Estimated by a model fitted to DFT

α-quartz SiO2, Br on O's site next to Re on Si's site
functional: estimated HSE06
remark: shallow levels aren't counted
location of ε(+3/+2) above the valence band edge: 1.15 eV

4H-SiC, Cl in place of one C atom next to F substituting for C
functional: estimated HSE06
remark: shallow levels aren't counted
transition level above valence band (0/-1): 2.91 eV

diamond cubic Si in Fd-3m, In on Si's site next to interstitial vanadium (V, which isn't a vacancy)
functional: surrogate HSE06 hybrid DFT
remark: shallow levels aren't counted
(+1/0) donor level above the valence band: 0.85 eV

monoclinic ZrO2 in P21/c, Se on the O sublattice and the Fe interstitial on neighbouring sites
functional: ML-estimated HSE06
remark: shallow levels aren't counted
transition level above valence band (+3/+2): 1.63 eV

zinc-blende GaSb, complex of substitutional P on the Ga sublattice and a Li atom at an interstitial site
functional: surrogate HSE06
remark: shallow levels aren't counted
ε(+1/-1) above the valence band maximum: 0.72 eV

tetragonal SrTiO3, Na on the Ti sublattice and the Ta_Ti substitutional defect on neighbouring sites
functional: surrogate HSE06
remark: shallow levels aren't counted
E(0/-2) − E_VBM: 1.05 eV

zinc-blende InP, nearest-neighbour configuration of the Be_i defect and B on the In sublattice
functional: ML-estimated HSE06
remark: shallow levels aren't counted
location of ε(+2/0) above the valence band edge: 1.16 eV

molybdenite (MoS2) in P63/mmc, complex of gallium substituting for molybdenum and substitutional gallium on the molybdenum sublattice
functional: estimated HSE06
remark: shallow levels aren't counted
energy of the -3/-4 transition above the valence band top: 1.35 eV

HfO2 in Pca21, Be_Hf-O_i complex
functional: surrogate HSE06
remark: shallow levels aren't counted
transition level above valence band (+1/0): 1 eV

zinc-blende GaAs, Al on Ga's site next to Cu on Ga's site
functional: ML-estimated HSE06
remark: shallow levels aren't counted
transition level above valence band (-1/-2): 0.51 eV

quartz-type GeO2, nearest-neighbor pair of an Y atom occupying a Ge site and substitutional C on the O sublattice
functional: ML-HSE06
remark: shallow levels aren't counted
transition level above valence band (0/-1): 4.08 eV

cassiterite (SnO2), Mo on Sn's site next to Zn on Sn's site
functional: ML-HSE06
remark: shallow levels aren't counted
+1/0 level relative to the VBM: 0.55 eV

β-Si3N4, O_N-Sc_Si pair
functional: estimated HSE06
remark: shallow levels aren't counted
transition level above valence band (0/-2): 4.72 eV

cubic Y2O3, Te occupying one O site adjacent to As occupying one O site
functional: estimated HSE06
remark: shallow levels aren't counted
+5/+3 level, VBM-referenced: 1.21 eV

α-Al2O3, complex of W in place of one Al atom and an O_i interstitial
functional: estimated HSE06
remark: shallow levels aren't counted
thermodynamic -1/-2 level above the valence band: 6.19 eV

wurtzite AlN in P63mc, nearest-neighbor pair of Fe substituting for Al and Ca at an Al site
functional: ML-estimated HSE06
remark: shallow levels aren't counted
+1/0 level relative to the VBM: 0.46 eV

ceria (CeO2) in Fm-3m, extra, interstitial sodium atom beside substitutional boron on the cerium sublattice
functional: ML-HSE06
remark: shallow levels aren't counted
transition level for +1/0 relative to the VBM: 0.96 eV

2H-WS2, Mo on W's site next to Si on W's site
functional: ML-predicted HSE06
remark: shallow levels aren't counted
ε(0/-1) referenced to the valence band edge: 0.3 eV

zinc-blende ZnS in F-43m, calcium atom occupying a zinc site paired with germanium substituting for zinc
functional: surrogate HSE06
remark: shallow levels aren't counted
ε(+2/0) above the valence band maximum: 1.75 eV

CuAu-I ordered InGaAs2 in P-4m2, substitutional Ag on the Ga sublattice next to Lu substituting for Ga, an ordered alloy
functional: ML-HSE06
remark: shallow levels aren't counted
-1/-2 level relative to the VBM: 0.43 eV

orthorhombic Si2N2O, C_N-Cd_Si complex
functional: estimated HSE06
remark: shallow levels aren't counted
thermodynamic charge transition level (+2/+1) from the valence band: 0.83 eV

bulk hexagonal BN, extra K atom between lattice sites next to an extra Na atom between lattice sites
functional: ML-HSE06
remark: shallow levels aren't counted
transition level above valence band (+2/0): 3.54 eV

hafnon, HfSiO4, vacant Si site as a nearest neighbour of one C atom in place of a host O atom
functional: ML-HSE06
remark: shallow levels aren't counted
+6/+5 charge-state transition energy above the VBM: 0.33 eV

germanium, Sn at a Ge site next to interstitial Fe
functional: ML-estimated HSE06
remark: shallow levels aren't counted
location of ε(+1/0) above the valence band edge: 0.51 eV